Machine-learning estimates for real and hypothetical materials (not calculations)

At the ML-r2SCAN level, BaAl2 [Fd-3m] shows a bulk modulus of 44.0 GPa.